Pb₃Os deposited on a-SiO₂ by ML-DFT-r2SCAN (remark: a learned potential made the glass) => unrelaxed W_sep 0.1 J m-2
crystalline W3ZrN4 on amorphous HfSiO4 by ML-DFT-r2SCAN (remark: a learned potential made the glass) => unrelaxed W_sep 0.9 J m-2
crystalline MoPd deposited on a-ZrO₂, interfacial oxygen 7 nm⁻² by ML-DFT-r2SCAN (remark: a learned potential made the glass) => unrelaxed W_sep 2.4 J m-2
HfW on amorphous Al2O3 with 4.5 O/nm² between them by ML-DFT-r2SCAN (remark: a learned potential made the glass) => unrelaxed W_sep 3.0 J m-2
crystalline Mo₃ZrN₄ deposited on a-ZrO₂ by ML-DFT-r2SCAN (remark: a learned potential made the glass) => unrelaxed W_sep 2.5 J m-2
crystalline TiW on amorphous ZrO2 by ML-DFT-r2SCAN (remark: a learned potential made the glass) => unrelaxed W_sep 4.1 J m-2
crystalline PtRu on amorphous ZrO2 with 4.5 O/nm² between them by ML-DFT-r2SCAN (remark: a learned potential made the glass) => unrelaxed W_sep 2.0 J m-2
Sb₃Tl deposited on a-HfO₂, interfacial oxygen 2 nm⁻² by ML-DFT-r2SCAN (remark: a learned potential made the glass) => unrelaxed W_sep 1.4 J m-2
Mn₃Ru deposited on a-SiO₂ by ML-DFT-r2SCAN (remark: a learned potential made the glass) => unrelaxed W_sep 1.1 J m-2
crystalline Ti₃Ba deposited on a-Al₂O₃ by ML-DFT-r2SCAN (remark: a learned potential made the glass) => unrelaxed W_sep 3.1 J m-2
Au₃Lu deposited on a-Al₂O₃ by ML-DFT-r2SCAN (remark: a learned potential made the glass) => unrelaxed W_sep 1.5 J m-2
largely disordered Tl₃Hf deposited on a-HfSiO₄, interfacial oxygen 2 nm⁻² by ML-DFT-r2SCAN (remark: a learned potential made the glass) => unrelaxed W_sep 1.5 J m-2
AlLa deposited on a-SiO₂ by ML-DFT-r2SCAN (remark: a learned potential made the glass) => unrelaxed W_sep 2.1 J m-2
Zr₃Nb deposited on a-ZrO₂, interfacial oxygen 4.5 nm⁻² by ML-DFT-r2SCAN (remark: a learned potential made the glass) => unrelaxed W_sep 3.7 J m-2
TcSi deposited on a-HfO₂ by ML-DFT-r2SCAN (remark: a learned potential made the glass) => unrelaxed W_sep 1.5 J m-2
Tc3Au on amorphous HfO2 with 4.5 O/nm² between them by ML-DFT-r2SCAN (remark: a learned potential made the glass) => unrelaxed W_sep 2.5 J m-2
La₃Pt deposited on a-SiO₂ by ML-DFT-r2SCAN (remark: a learned potential made the glass) => unrelaxed W_sep 2.8 J m-2
crystalline ZnZrC₂ deposited on a-ZrO₂, interfacial oxygen 4.5 nm⁻² by ML-DFT-r2SCAN (remark: a learned potential made the glass) => unrelaxed W_sep 3.7 J m-2
AuBa deposited on a-SiO₂ by ML-DFT-r2SCAN (remark: a learned potential made the glass) => unrelaxed W_sep 1.9 J m-2
crystalline AlMo on amorphous HfO2 by ML-DFT-r2SCAN (remark: a learned potential made the glass) => unrelaxed W_sep 2.4 J m-2
crystalline cadmium deposited on a-SiO₂ by ML-DFT-r2SCAN (remark: a learned potential made the glass) => unrelaxed W_sep 0.0 J m-2
LuBe deposited on a-HfSiO₄ by ML-DFT-r2SCAN (remark: a learned potential made the glass) => unrelaxed W_sep 3.0 J m-2
crystalline Fe₃TiC₄ deposited on a-HfO₂, interfacial oxygen 7 nm⁻² by ML-DFT-r2SCAN (remark: a learned potential made the glass) => unrelaxed W_sep 3.0 J m-2
IrFe deposited on a-HfO₂ by ML-DFT-r2SCAN (remark: a learned potential made the glass) => unrelaxed W_sep 2.2 J m-2